Surrogate-model predictions for possibly hypothetical materials (not first-principles results):

We ran ML-r²SCAN+rVV10 on the (01-15) surface of NaErTe2 (R-3m) (from the bulk band edges) (remark: 4f levels left out) and found that its valence band maximum below the vacuum level is 4.92 eV.
We ran ML-DFT (r2SCAN) on amorphous Al74Si15Fe11 oxide (remark: a learned potential made the glass) and found that its zero-frequency dielectric constant is 8.3.
We ran ML-DFT (r2SCAN) on the Li₆Zn₃(BO₃)₄ (114) surface (No. 2) and found that its valence band maximum below the vacuum level is 5.73 eV.
When a Ru(101̄0) contact to single-layer MoSSe (S side down) is calculated with ML-r²SCAN+rVV10, the ideal work of separation (unrelaxed) is 1.81 J/m^2.
When the point defect V_Mo× in In₆MoO₁₂ (No. 148) (Mo-rich chemical potentials) is calculated with ML-DFT (r2SCAN), the formation enthalpy is 13.88 eV.
We ran ML-DFT (r2SCAN) on Y₃Zn₆Ag₂Pt₃ (No. 12) and found that its compression modulus is 105 GPa.
We ran ML-r²SCAN+rVV10 on C₇H₇BrN₂S (No. 2) and found that its modulus of rigidity (G) is 5.3 GPa.
When YMn₄B₄ (No. 86) is calculated with ML-hybrid DFT (HSE06), the estimated E_gap is 0.00 eV.
We ran ML-DFT (PBEsol) on ReIrBe2 (Fm-3m) and found that its modulus of rigidity (G) is 91 GPa.
When Tl₃PdCl₆ (No. 148) is calculated with ML-r²SCAN+rVV10, the formation energy per atom is -0.98 eV atom⁻¹.
We ran ML-DFT (r2SCAN) on In₄As₆N₁₂S (No. 8) and found that its static relative permittivity is 13.2.
We ran ML-DFT (r2SCAN) on YMnFeGe2 (I-4m2) and found that its estimated E_gap is 0.00 eV.